Estimated by a model fitted to DFT

[ML-estimated r2SCAN+rVV10] Fd-3m YPt2(100) on Pm-3m ScPt3(100): work of separation = 3.7 J/m2
[ML-estimated r2SCAN+rVV10] P6₃/mmc MnTe(0001)/P6₃/mmc MoTe₂(0001): work of separation = 0.2 J/m2
[ML-estimated r2SCAN+rVV10] P6/mmm VB2(10-12) on I4/mcm Zr2Si(001): work of separation = 4.4 J/m2
[ML-estimated r2SCAN+rVV10] I4/mmm NbGa₃(001)/P3̄m1 Sb₂Te(0001): work of separation = 1.2 J/m2
[ML-estimated r2SCAN+rVV10] Cmmm Nb₅B₆(010)/Fm3̄m Rb₂SnCl₆(100) (remark: this method failed a lab check: work of separation): work of separation = 0.5 J/m2
[ML-estimated r2SCAN+rVV10] R3̄m B₁₃C₂(011̄2)/Pnma Ni₃B(010): work of separation = 4.9 J/m2
[ML-estimated r2SCAN+rVV10] P4/mbm Hf₃Si₂(110)/Fm3̄m SnTe(110) (remark: this method failed a lab check: work of separation): work of separation = 2.6 J/m2
[ML-estimated r2SCAN+rVV10] P4/nmm LaOBr(001)/I4/mcm SrS₂(001): work of separation = 0.6 J/m2
[ML-estimated r2SCAN+rVV10] P6₃/mmc C(0001)/Fddd InOF(011) (remark: this method failed a lab check: work of separation): work of separation = 0.3 J/m2
[ML-estimated r2SCAN+rVV10] P6₃/mmc Ru(0001)/Pm3̄m NdCd(100): work of separation = 3.9 J/m2
[ML-estimated r2SCAN+rVV10] Fd3̄m Fe₃O₄(110)/Imma MgB₇(010) (remark: this method failed a lab check: work of separation): work of separation = 2.4 J/m2
[ML-estimated r2SCAN+rVV10] Fm3̄m Cu(111)/P1̄ Nb₂Se₉(010) (remark: this method failed a lab check: work of separation): work of separation = 1.4 J/m2
[ML-estimated r2SCAN+rVV10] P6₃/mmc Co(101̄0)/R3̄m PtCoO₂(0001): work of separation = 5.2 J/m2
[ML-estimated r2SCAN+rVV10] Fd-3m Gd2Ti2O7(110) on Fm-3m Cs2PtCl6(110): work of separation = 0.5 J/m2
[ML-estimated r2SCAN+rVV10] P4/nmm BiOBr(001)/R3̄m CaCN₂(011̄2): work of separation = 0.3 J/m2
[ML-estimated r2SCAN+rVV10] Fm3̄m Rb₂PtCl₆(111)/Fm3̄m Li₂S(111): work of separation = 0.4 J/m2
[ML-estimated r2SCAN+rVV10] P3₁21 GaAsO₄(011̄2)/I4̄2d SiO₂(001): work of separation = 2.5 J/m2
[ML-estimated r2SCAN+rVV10] P6/mmm NbB₂(101̄1)/Pm3̄m AuZn(110): work of separation = 2.4 J/m2
[ML-estimated r2SCAN+rVV10] P42/mnm MgF2(110) on Fmmm Cs2P3(111): work of separation = 0.4 J/m2
[ML-estimated r2SCAN+rVV10] I4/m Nb₄N₅(100)/I4/mmm TaNi₂(112): work of separation = 3.5 J/m2
[ML-estimated r2SCAN+rVV10] P6₃/mmc Mg(101̄1)/Cmcm ScSi(001): work of separation = 1.6 J/m2
[ML-estimated r2SCAN+rVV10] Fm3̄m AcH₂(110)/Fm3̄m Ir(100): work of separation = 2.5 J/m2
[ML-estimated r2SCAN+rVV10] P6₃/mmc Re(0001)/Fm3̄m CaSe(100) (remark: this method failed a lab check: work of separation): work of separation = 1.3 J/m2
[ML-estimated r2SCAN+rVV10] Pm3̄m K₃OI(100)/R3̄m KDyS₂(101̄4): work of separation = 0.7 J/m2